Surrogate-model predictions

| Formula | Method | Remark | Interfacial work of separation [J/m2] |
|---|---|---|---|
| cubic LuPd(111) deposited on β-Mo2N(001) | ML-predicted r²SCAN+rVV10 | - | 3 |
| NaCl-type LaBi(100) deposited on MAX-phase Ti2AlN(10-10) | ML-predicted r²SCAN+rVV10 | - | 1.2 |
| hexagonal WN(10-10) deposited on CsCl-type TlCl(100) | ML-predicted r²SCAN+rVV10 | this method failed a lab check: work of separation | 0.4 |
| orthorhombic V2C(110) deposited on hexagonal PdTe(10-10) | ML-predicted r²SCAN+rVV10 | - | 3.5 |
| tetragonal HfH2(101) deposited on orthorhombic AlInN2(010) [wurtzite (10-10)] | ML-predicted r²SCAN+rVV10 | this method failed a lab check: work of separation | 2.7 |
| Fm-3m PbTe(100) on P42/mmc PtS(100) | ML-predicted r²SCAN+rVV10 | - | 1.3 |
| pyrite-type PdAs2(111) deposited on rhombohedral Ca2PI(0001) | ML-predicted r²SCAN+rVV10 | this method failed a lab check: work of separation | 0.6 |
| P63/mmc MnAs(10-11) on P4/mbm V3B2(100) | ML-predicted r²SCAN+rVV10 | - | 3.7 |
| fcc Ac(111) deposited on orthorhombic Al4CO4(110) | ML-predicted r²SCAN+rVV10 | this method failed a lab check: work of separation | 1.5 |
| I4/mcm Ta2Si(112) on Fm-3m BaF2(111) | ML-predicted r²SCAN+rVV10 | this method failed a lab check: work of separation | 0.9 |
| P42/mnm GeO2(100) on Pnnm FeSe2(010) | ML-predicted r²SCAN+rVV10 | - | 0.3 |
| orthorhombic FeAl3Si2(001) deposited on monoclinic SrBi2O4(100) | ML-predicted r²SCAN+rVV10 | this method failed a lab check: work of separation | 1 |
| Pm-3m AuZn(111) on P63/mmc WSe2(0001) | ML-predicted r²SCAN+rVV10 | this method failed a lab check: work of separation | 0.6 |
| trigonal Ni2In3(0001) deposited on cubic Ba2MgWO6(111) | ML-predicted r²SCAN+rVV10 | this method failed a lab check: work of separation | 1 |
| tetragonal CdSnP2(101) deposited on tetragonal CuInSe2(101) | ML-predicted r²SCAN+rVV10 | - | 0.9 |
| interface between Na(110) and rock salt-structured SrO(110) | ML-predicted r²SCAN+rVV10 | this method failed a lab check: a work of adhesion's change between two substrates | 0.8 |